Rough figures, taken from calculations and perturbed at random.

This section concerns P6/mmm YCu5(10-10) on P63/mmc CaIn2P2(0001) (remark: this method failed a lab check: a barrier's change between two metals on one substrate), whose Schottky barrier to the valence band in approximate r2SCAN+rVV10 with HSE06 band edges is 0.29 eV.
We consider the amorphous Y0.6B0.4O1.5/4H-SiC heterojunction (remark: a learned potential made the glass), for which the approximate r2SCAN with hybrid band edges VBO (4H-SiC − Y0.6B0.4O1.5) is 2.8 eV.
The VBO (GaN − Y0.8Zr0.2O1.6) for amorphous Y0.8Zr0.2O1.6 on GaN (remark: a learned potential made the glass), according to approximate r2SCAN with hybrid band edges, is 1.37 eV.
Property: Schottky barrier to the valence band; system: Pm-3m CoAl(110) on Pnma Na2S5(110) (remark: this method failed a lab check: a barrier's change between two metals on one substrate); approximate r2SCAN+rVV10 with HSE06 band edges value: about 1.5 eV.
In the approximate r2SCAN with HSE06 band edges description of a ZrC/CdTe (001) Schottky junction (remark: this method failed a lab check: a barrier's change between two contacts on one III–V crystal; this method failed a lab check: a barrier's change between two nitrides or other such compounds on Si or Ge), the Schottky barrier to the valence band is about 1.13 eV.
The approximate r2SCAN with HSE06 band edges number for the Schottky barrier to the valence band of BaTa on amorphous Al2O3 (remark: a learned potential made the glass; doubtful) is 5.74 eV.
In approximate r2SCAN+rVV10 with HSE06 band edges, the Schottky barrier to the valence band associated with the monoclinic MoO2 (100)/hexagonal InGaO3 (0001) interface (remark: this method failed a lab check: a barrier's change between two metals on one substrate) is 3.17 eV.
The value we adopt for the approximate r2SCAN with HSE06 band edges Schottky barrier to the valence band of a Mo3Sc/amorphous ZrO2 stack (remark: a learned potential made the glass; doubtful) is 4.08 eV.
